Surrogate-model predictions

Formula, Method, Remark, Work of separation [J m-2]
cubic Nb3Au(100) covered by cubic Ni(100), ML-r²SCAN+rVV10, -, 4.21
rhombohedral AlF3(10-11) covered by tetragonal Ta2Si(112), ML-r²SCAN+rVV10, this method failed a lab check: work of separation, 1.57
Li(110)–scheelite-structured SrMoO4(112) interface, ML-r²SCAN+rVV10, this method failed a lab check: a work of adhesion's change between two substrates, 1.15
rhombohedral FeBO3(0001) covered by hexagonal GaS(0001), ML-r²SCAN+rVV10, -, 0.33
orthorhombic Nb2C(011) covered by cubic ScPd3(100), ML-r²SCAN+rVV10, -, 3.19
cubic SmRh(110) covered by hexagonal V2AlC(0001), ML-r²SCAN+rVV10, -, 3.66
tetragonal Zr5Te4(110) covered by hexagonal Ti5Si3(10-10), ML-r²SCAN+rVV10, -, 2.3
rhombohedral KErS2(10-14) covered by hexagonal NbAu2(10-10), ML-r²SCAN+rVV10, this method failed a lab check: work of separation, 1.65
tetragonal W5Si3(100) covered by monoclinic Nb2Se3(10-1), ML-r²SCAN+rVV10, -, 1.37
tetragonal MoSi2(110) covered by cubic PrHg(111), ML-r²SCAN+rVV10, -, 2.39
P-3m1 PtTe2(0001) on Fm-3m Co(110), ML-r²SCAN+rVV10, -, 2.01
P21/m Ir4Si5(001) on P6/mmm TaB2(10-11), ML-r²SCAN+rVV10, -, 2.84
P-3m1 Ni2In3(10-10) on Im-3m K(100), ML-r²SCAN+rVV10, -, 1.15
tetragonal Mo2N(100) covered by cubic TiTc(110), ML-r²SCAN+rVV10, -, 4.63
cubic Nb3Ge(111) covered by cubic LiZn(111), ML-r²SCAN+rVV10, -, 2.76
cubic ThRh3(100) covered by hexagonal Pt2B(0001), ML-r²SCAN+rVV10, -, 3.88
tetragonal ZnF2(101) covered by hexagonal TaS2(0001), ML-r²SCAN+rVV10, this method failed a lab check: work of separation, 0.28
orthorhombic K2Se3(100) covered by monoclinic LuTaO4(010), ML-r²SCAN+rVV10, -, 0.42
orthorhombic ZrSi(111) covered by tetragonal NbAs(101), ML-r²SCAN+rVV10, -, 2.44
cubic MnSe(100) covered by orthorhombic CaZrO3(100), ML-r²SCAN+rVV10, -, 1.15
Rh(001)–fluorite-structured SrF2(110) interface, ML-r²SCAN+rVV10, this method failed a lab check: a work of adhesion's change between two substrates, 0.61
rhombohedral BaSiF6(10-10) covered by hexagonal AlN(10-10), ML-r²SCAN+rVV10, -, 0.91
tetragonal W2B(101) covered by cubic LaMg3(110), ML-r²SCAN+rVV10, -, 3.02
R-3m Sr3P2O8(0001) on P63/mmc GaS(0001), ML-r²SCAN+rVV10, -, 0.28
tetragonal LaOCl(001) covered by cubic GeTe(100), ML-r²SCAN+rVV10, -, 0.44
V(110)–orthorhombic perovskite-structured LaScO3(010) interface, ML-r²SCAN+rVV10, this method failed a lab check: a work of adhesion's change between two substrates, 2.21
rhombohedral Bi(01-12) covered by cubic YRh2(110), ML-r²SCAN+rVV10, -, 2.45
cubic Nb(110) covered by tetragonal MoO2(101), ML-r²SCAN+rVV10, -, 3.83
Ag(001)–BN(0001) (layered boron nitride type) interface, ML-r²SCAN+rVV10, this method failed its lab check, 0.4
orthorhombic CrB(111) covered by tetragonal TaRu(110), ML-r²SCAN+rVV10, -, 4.88
P63/mmc Nd(0001) on P63/mmc RhTe(10-10), ML-r²SCAN+rVV10, -, 2.62
cubic InAs(110) covered by orthorhombic CaTiO3(100), ML-r²SCAN+rVV10, -, 0.44